# Properties predicted by machine learning for known or invented materials

We ran ML-r²SCAN on GaIn3 (space group #194) and found that its highest plasma frequency ω_p in any direction is 9.53 eV.